Q: What does ML-r2SCAN+rVV10 give for AmH₁₀C₄OS₂Cl₃ (P1, #1)?
A: The Young's modulus is 18.5 GPa.